1. UTa3S16I2 (I-4m2): ML-r²SCAN+rVV10 elastic constant (C11) 57 GPa
2. La2LuB3N6 (R3): ML-r2SCAN elastic constant (C11) 264 GPa
3. CoY3 (P42/mnm): ML-r2SCAN elastic constant (C11) 82 GPa
4. CoAg3 (Pnma): ML-r2SCAN elastic constant (C11) 167 GPa
5. Pd9In2Si (P42/nbc): ML-r2SCAN elastic constant (C11) 198 GPa
6. Ca2SrUO6 (Fm-3m): ML-r2SCAN elastic constant (C11) 195 GPa
7. Rb2Ge2S5 (C2/c): ML-r²SCAN+rVV10 elastic constant (C11) 27 GPa
8. Y6Mg6CdO16 (Pnna): ML-r2SCAN elastic constant (C11) 249 GPa
9. Au7Ga (Fm-3m): ML-r2SCAN elastic constant (C11) 163 GPa
10. CaNbAsO6 (P-31c): ML-r2SCAN elastic constant (C11) 276 GPa
11. BaTeSe2 (I-43m): ML-r²SCAN+rVV10 elastic constant (C11) 56 GPa
12. Ti2CoInC (P4/mmm): ML-r2SCAN elastic constant (C11) 333 GPa
13. In2ZrF6 (P-3m1): ML-r2SCAN elastic constant (C11) 45 GPa
14. Cu2MnGeO6 (P21/c): ML-r²SCAN+U elastic constant (C11) 357 GPa
15. RbYbBr3 (Pnma): ML-r²SCAN+rVV10 elastic constant (C11) 35 GPa
16. SrSmYScTe4 (P2/m): ML-r2SCAN elastic constant (C11) 88 GPa
17. CsTa2Ni9 (R-3m): ML-r2SCAN elastic constant (C11) 238 GPa
18. Ca4O(SeO3)Se2 (Pm): ML-r2SCAN elastic constant (C11) 100 GPa
19. Sr6PtAu (C2/m): ML-r²SCAN+rVV10 elastic constant (C11) 32 GPa
20. Sc12Ga6Cu3Pt7Au (P-43m): ML-r2SCAN elastic constant (C11) 168 GPa
21. TaFeCaZn (F-43m): ML-r2SCAN elastic constant (C11) 138 GPa
22. AlSbAs3P (R3): ML-r²SCAN+rVV10 elastic constant (C11) 101 GPa
23. Lu5YN4 (P-3m1): ML-r2SCAN elastic constant (C11) 274 GPa
24. Sr3Au2N4 (P1): ML-r2SCAN elastic constant (C11) 106 GPa